These calculated values have been blurred a little, so none is exact

crystal & symmetry & system & theory & remark & pair binding energy (positive if bound) for (Mg$_{Hf}$-Zr$_{Hf}$)$^{0}$ formed from Mg$_{Hf}^{0}$ + Zr$_{Hf}^{0}$ [eV] \\
\hline
o-HfO$_{2}$ & Pca2$_{1}$ & nearest-neighbor Mg$_{Hf}$–Zr$_{Hf}$ pair & approximate hybrid DFT (HSE06) & the host may rearrange around Mg_Hf(0) & 0.75 \\